These calculated values have been blurred a little, so none is exact.

Here the (0/+1) thermodynamic transition level below the conduction band edge for the complex formed by B on the Ga site and Se on the As site in GaAs (remark: at or just beyond a band edge in HSE06) is given by approximate HSE as about 0.04 eV.
For P on the Te site in CdTe (remark: the host may rearrange around P_Te(+1)), approximate HSE gives the (-1/+1) thermodynamic transition level below the conduction band edge as about 1.50 eV.
Approximate HSE | the complex formed by Cl on the S site and N on the S site in 2H-WS2 (remark: at or just beyond a band edge in HSE06) | (-1/0) thermodynamic transition level below the conduction band edge | -0.31 eV
Using approximate HSE, we find that the (-2/-1) thermodynamic transition level below the conduction band edge for the complex formed by Ga on the Si site and Ga on the Si site in zinc-blende SiGe (F-43m, ordered arrangement of the alloy atoms) is about 0.7 eV.
If you need the (+1/+2) thermodynamic transition level below the conduction band edge for the complex formed by As on the N site and Mn on the Ga site in GaN, approximate HSE gives about 2.9 eV.
In the case of Ca on Al's site next to Y on Al's site in α-Al2O3 (R-3c), the (0/+1) thermodynamic transition level below the conduction band edge from approximate HSE is about 7.76 eV.
With approximate HSE, the (0/+1) thermodynamic transition level below the conduction band edge for the complex formed by Ge on the Al site and an Al monovacancy in α-Al2O3 (R-3c) (remark: Ge_Al–v_Al can rearrange into a lower defect) is 6.9 eV.
Approximate HSE puts the (0/+1) thermodynamic transition level below the conduction band edge for a substitutional N dopant in Si at about 0.23 eV.
Approximate HSE | the complex formed by Mg on the Hf site and W on the Hf site in monoclinic HfZrO4 (Pc, ordered arrangement of the alloy atoms) (remark: the host may rearrange around Mg_Hf–W_Hf(+2)) | (+1/+2) thermodynamic transition level below the conduction band edge | about 4.3 eV
Next is the complex formed by C on the O site and Ge on the Al site in corundum (Al2O3) (remark: C_O–Ge_Al(+7) can rearrange into a lower defect; C_O–Ge_Al(+7) is lower with its parts further apart; C_O–Ge_Al(+7) may not be converged; C_O–Ge_Al(+5) may not be converged; the host may rearrange around C_O–Ge_Al(+7)), where approximate HSE puts the (+5/+7) thermodynamic transition level below the conduction band edge at 7.97 eV.
Approximate HSE predicts the (-3/-2) thermodynamic transition level below the conduction band edge for the complex formed by a W monovacancy and a W monovacancy in 2H-WSe2 (remark: v_W–v_W(-3) may not be converged) to be about 0.2 eV.
This section concerns the complex formed by Be on the Ga site and Cl on the O site in monoclinic Ga2O3, whose (0/+1) thermodynamic transition level below the conduction band edge in approximate HSE is about 3.58 eV.
Note that the approximate HSE (-1/+1) thermodynamic transition level below the conduction band edge for Ga on Mg's site in MgO (Fm-3m) is about 0.58 eV.
For the (-1/0) thermodynamic transition level below the conduction band edge of the complex formed by C on the Al site and Ti on the Al site in corundum (Al2O3) (remark: C_Al–Ti_Al(0) has rearranged away from the named sites; C_Al–Ti_Al(-1) has rearranged away from the named sites), approximate HSE yields about 3.11 eV.
In this work, the (+2/+4) thermodynamic transition level below the conduction band edge for N on the O site in cubic Y2O3 at the approximate HSE level is 4.60 eV.
For the complex formed by Mn on the Ga site and Sn on the Ga site in GaN, the (+1/+2) thermodynamic transition level below the conduction band edge at the approximate HSE level of theory is about 2.21 eV.
Checked the approximate HSE (+7/+8) thermodynamic transition level below the conduction band edge for N on O's site next to a vacancy of O in hexagonal La2O3 (P-3m1) (remark: the host may rearrange around N_O–v_O(+8); N_O–v_O(+8) may not be converged; N_O–v_O(+7) has rearranged away from the named sites; N_O–v_O(+7) may not be converged; a level of N_O–v_O may be missing) and got about 4.4 eV.
In approximate HSE, the (-1/+1) thermodynamic transition level below the conduction band edge associated with the H interstitial in AlAs is 1.03 eV.
